{"formula": "ordered Al0.25Ga0.75SnAu3", "sg": "No. 129", "xc": "ML-r2SCAN", "bulk modulus B [GPa]": 98}
{"formula": "Cs6Hf3Zn5Cd4Se12S6", "sg": "No. 2", "xc": "ML-r2SCAN", "enthalpy of formation [eV per atom]": -1.24}
{"formula": "GdSc3In3SeO4", "sg": "No. 74", "xc": "ML-r2SCAN", "estimated bandgap [eV]": 0.00}
{"formula": "BaSi6 on InAlAs2(001)", "xc": "ML-r2SCAN", "interfacial energy [J m⁻²]": -0.63}
{"formula": "Be3N2", "sg": "Cmc21", "xc": "ML-r2SCAN", "shear modulus [GPa]": 158}
{"formula": "PdZn on InAlP2 (001)", "xc": "ML-r2SCAN with HSE06 band edges", "remark": "this method failed a lab check", "barrier height ΦBn [eV]": 1.16}
{"formula": "ordered Sr0.75Ca0.25ClF", "sg": "No. 36", "xc": "ML-r2SCAN and HSE06", "static relative permittivity": 8.5}
{"formula": "Ge4Bi2Te7", "sg": "R-3m", "xc": "ML-r2SCAN+D4", "enthalpy of formation [eV per atom]": -0.10}
{"formula": "F-43m AgI(110) on P213 RuGe(110)", "xc": "ML-r2SCAN+rVV10", "remark": "this method failed a lab check", "ideal work of separation (W_sep) [J m⁻²]": 1.10}
{"formula": "gadolinium monosilicide on germanium (001)", "xc": "ML-r2SCAN", "interfacial energy [J m⁻²]": -0.06}
{"formula": "LaTa6Sn3Mo12N2", "sg": "No. 12", "xc": "ML-r2SCAN", "plasma frequency ωp [eV]": 2.72}
{"formula": "rhenium (0001)/Sr-terminated strontium hafnate (010) stack", "xc": "ML-r2SCAN+rVV10", "remark": "this method failed a lab check", "separation work [J m⁻²]": 1.05}
{"formula": "film of cubic vanadium nitride (100) on cubic indium phosphide (111)B, lattice match 2", "xc": "ML-r2SCAN+rVV10", "remark": "this method failed a lab check", "ideal work of separation (W_sep) [J m⁻²]": 1.11}
{"formula": "Ag2Cu3F8", "sg": "No. 12", "xc": "ML-r2SCAN", "average electron effective mass [m0]": 15.3}
{"formula": "rhombohedral KPrTe2 (0001)/monoclinic hafnium triselenide (001) heterostructure", "xc": "ML-r2SCAN+rVV10 with HSE06 band edges", "remark": "4f levels left out", "Ev(KPrTe2) - Ev(HfSe3) [eV]": 0.76}
{"formula": "PbSi5O12", "sg": "No. 162", "xc": "ML-r2SCAN", "estimated bandgap [eV]": 2.07}
{"formula": "CsMgPO4·6H2O", "sg": "No. 216", "xc": "ML-r2SCAN", "estimated bandgap [eV]": 5.43}
{"formula": "BaTe7S2O14", "sg": "Ama2", "xc": "ML-HSE06", "estimated bandgap [eV]": 3.48}
{"formula": "BaAuRuO6", "sg": "No. 149", "xc": "ML-r2SCAN", "remark": "without LO-TO splitting", "ω_max(Γ) [cm^-1]": 680}
{"formula": "gallium arsenide–AlGaAs (62.5% Al) heterointerface, strained to AlAs0.75P0.25 (001)", "xc": "ML-HSE06 + SOC", "remark": "this method failed a lab check", "Ec(Al0.625Ga0.375As) - Ec(GaAs) [eV]": 0.20}
{"formula": "LaAlGe3", "sg": "No. 160", "xc": "ML-r2SCAN, quasi-harmonic to first order", "r2SCAN-calculated average linear thermal expansivity at room temperature [×10⁻⁶ K⁻¹]": 11.6}
{"formula": "Ni14SAs", "sg": "No. 123", "xc": "ML-r2SCAN", "enthalpy of formation [eV per atom]": -0.04}
{"formula": "Li3Pt2Se3", "sg": "No. 148", "xc": "ML-r2SCAN", "hole effective mass [m0]": 1.31}
{"formula": "monolayer tin disulfide contacted by arsenic (01-12)", "xc": "ML-r2SCAN+rVV10 with HSE06 band edges", "remark": "this method failed a lab check", "barrier height ΦBn [eV]": 0.22}
{"formula": "Rb2VI4F2", "sg": "No. 12", "xc": "ML-r2SCAN+U+rVV10", "hole effective mass [m0]": 1.21}
{"formula": "(0001)-oriented Li2RhSi surface", "sg": "No. 166", "xc": "ML-r2SCAN", "specific surface energy [J m⁻²]": 0.55}
{"formula": "Ba18La2MgRu9O40", "sg": "No. 12", "xc": "ML-HSE06", "estimated bandgap [eV]": 1.07}
{"formula": "Sr8CrSn7O24", "sg": "No. 2", "xc": "ML-r2SCAN", "high-frequency dielectric constant": 4.45}
{"formula": "a-SiTiO4/gallium nitride", "xc": "ML-r2SCAN with hybrid band edges", "remark": "a learned potential made the glass; this method failed a lab check", "ΔEc (SiTiO4 relative to GaN) [eV]": 1.61}
{"formula": "CaPbMgCl6", "sg": "No. 163", "case": "Cl-on-Pb antisite, at the defect's most favorable μ limit", "xc": "ML-r2SCAN+rVV10 with HSE06 band edges", "remark": "further charges may be stable", "defect formation enthalpy with the Fermi energy at midgap [eV]": 0.91}
{"formula": "CrIrTe", "sg": "No. 38", "xc": "ML-r2SCAN+rVV10", "shear modulus [GPa]": 31.6}
{"formula": "melt-quenched amorphous Hf–La–Al–O (20.5 at.% Hf, 12.6 at.% La, 2.9 at.% Al and 64.1 at.% O)", "xc": "ML-r2SCAN with HSE06's shift", "remark": "a learned potential made the glass; this method failed a lab check", "estimated Tauc bandgap Eg [eV]": 5.51}